amorphous La53Al24Mg23 oxynitride with 16% N | ML-r2SCAN+rVV10 (remark: a learned potential made the glass) | density: 5.16 g/cm³
amorphous Al48Si30B14Ta8 oxide | ML-r2SCAN+rVV10 (remark: a learned potential made the glass) | density: 3.10 g/cm³
amorphous Fe71P27Li2 | ML-DFT (r2SCAN) (remark: a learned potential made the glass) | density: 6.81 g/cm³
amorphous Si$_{21.2}$In$_{16.1}$Y$_{5.1}$O$_{24.2}$N$_{33.4}$ | ML-r2SCAN+rVV10 (remark: a learned potential made the glass) | density: 4.82 g/cm³
amorphous hafnium indium magnesium yttrium oxide (Hf$_{0.41}$In$_{0.21}$Mg$_{0.2}$Y$_{0.18}$O$_{1.605}$) | ML-r2SCAN+rVV10 (remark: a learned potential made the glass) | density: 7.18 g/cm³
amorphous ITZO (Sn:Zn:In = 41:41:18) | ML-r2SCAN+rVV10 (remark: a learned potential made the glass) | density: 6.38 g/cm³
amorphous Mg52Si48 oxide | ML-r2SCAN+rVV10 (remark: a learned potential made the glass) | density: 2.77 g/cm³
amorphous K65As35 oxide | ML-r2SCAN+rVV10 (remark: a learned potential made the glass) | density: 3.45 g/cm³
amorphous Fe-P-Ta (34 at.% P and 17 at.% Ta, balance Fe) | ML-DFT (r2SCAN) (remark: a learned potential made the glass) | density: 8.90 g/cm³
amorphous W-Ta-Ti (21 at.% Ta and 17 at.% Ti, balance W) | ML-DFT (r2SCAN) (remark: a learned potential made the glass) | density: 15.66 g/cm³
amorphous Fe-B-Ni (23 at.% B and 6 at.% Ni, balance Fe) | ML-DFT (r2SCAN) (remark: a learned potential made the glass) | density: 7.38 g/cm³
amorphous IGTO (Sn:Ga:In = 75:18:7) | ML-r2SCAN+rVV10 (remark: a learned potential made the glass) | density: 6.44 g/cm³
amorphous Se-W-As-Te (17 at.% W, 12 at.% As and 11 at.% Te, balance Se) | ML-r2SCAN+rVV10 (remark: a learned potential made the glass) | density: 5.52 g/cm³
amorphous silicon aluminum zirconium hafnium oxide (Si$_{0.38}$Al$_{0.29}$Zr$_{0.25}$Hf$_{0.08}$O$_{1.855}$) | ML-r2SCAN+rVV10 (remark: a learned potential made the glass) | density: 3.89 g/cm³
amorphous Se-Ga-Te (28 at.% Ga and 26 at.% Te, balance Se) | ML-r2SCAN+rVV10 (remark: a learned potential made the glass) | density: 4.96 g/cm³
amorphous Zn55Cu32Hf13 | ML-DFT (r2SCAN) (remark: a learned potential made the glass) | density: 9.24 g/cm³
amorphous silicon tantalum oxide (Si$_{0.66}$Ta$_{0.34}$O$_{2.17}$) | ML-r2SCAN+rVV10 (remark: a learned potential made the glass) | density: 4.07 g/cm³
amorphous Al$_{24}$W$_{10.1}$Hf$_{4.6}$O$_{33.1}$N$_{28.2}$ | ML-r2SCAN+rVV10 (remark: a learned potential made the glass) | density: 5.76 g/cm³
amorphous Si51Al37B12 oxynitride with 20% N | ML-r2SCAN+rVV10 (remark: a learned potential made the glass) | density: 2.62 g/cm³
amorphous Te-S-Ge (35 at.% S and 20 at.% Ge, balance Te) | ML-r2SCAN+rVV10 (remark: a learned potential made the glass) | density: 4.32 g/cm³
amorphous Si-Bi-In (46 at.% Bi and 6 at.% In, balance Si) | ML-r2SCAN+rVV10 (remark: a learned potential made the glass) | density: 5.97 g/cm³
amorphous Hf$_{36.5}$Sc$_{2.3}$O$_{30.6}$N$_{30.6}$ | ML-r2SCAN+rVV10 (remark: a learned potential made the glass) | density: 9.82 g/cm³
amorphous titanium zirconium phosphorus oxide (Ti$_{0.58}$Zr$_{0.28}$P$_{0.14}$O$_{2.07}$) | ML-r2SCAN+rVV10 (remark: a learned potential made the glass) | density: 4.10 g/cm³
amorphous Ta70Mg24Si6 oxide | ML-r2SCAN+rVV10 (remark: a learned potential made the glass) | density: 6.80 g/cm³
amorphous Ge32As8Se60 | ML-r2SCAN+rVV10 (remark: a learned potential made the glass) | density: 4.33 g/cm³
amorphous Hf10Se90 | ML-r2SCAN+rVV10 (remark: a learned potential made the glass) | density: 4.72 g/cm³
amorphous Mn$_4$P | ML-DFT (r2SCAN) (remark: a learned potential made the glass) | density: 5.85 g/cm³
amorphous In53Sn26Ga21 oxide | ML-r2SCAN+rVV10 (remark: a learned potential made the glass) | density: 6.52 g/cm³
amorphous zinc indium tin germanium oxide (Zn$_{0.74}$In$_{0.17}$Sn$_{0.05}$Ge$_{0.04}$O$_{1.175}$) | ML-r2SCAN+rVV10 (remark: a learned potential made the glass) | density: 5.89 g/cm³
amorphous gallium titanium oxide (Ga$_{0.61}$Ti$_{0.39}$O$_{1.695}$) | ML-r2SCAN+rVV10 (remark: a learned potential made the glass) | density: 4.62 g/cm³
amorphous Co-Al-Fe-B (13 at.% Al, 10 at.% Fe and 8 at.% B, balance Co) | ML-DFT (r2SCAN) (remark: a learned potential made the glass) | density: 7.70 g/cm³
amorphous Si-Se-In-Ge (37 at.% Se, 12 at.% In and 11 at.% Ge, balance Si) | ML-r2SCAN+rVV10 (remark: a learned potential made the glass) | density: 4.10 g/cm³